Formula	Space group	System	Theory	Energy of formation [eV]
Fe3TiC	R-3m	neutral Fe vacancy, Fe-rich	ML-r2SCAN	1.5